non-crystalline HfO₂-La₂O₃-TeO₂ (31.2 mol% TeO₂ and 15.6 mol% La₂O₃, balance HfO₂) was studied in ML-r2SCAN+rVV10 (remark: a learned potential made the glass), where its density equals 7.2 g/cm³.

non-crystalline ZrO₂-Ga₂O₃ (29 mol% Ga₂O₃, balance ZrO₂) was studied in ML-r2SCAN+rVV10 (remark: a learned potential made the glass), where its density equals 5.3 g/cm³.